crystal; space group; system; method; remark; transition level above valence band (0/-1) [eV]
orthorhombic AsCuS2; Pna2_1, no. 33; S_i; ML-r2SCAN+rVV10 with HSE06 band edges; further charges may be stable; 0.89
AgInI2; I4/mcm; Sb on In's site; ML-HSE06; further charges may be stable; 1.12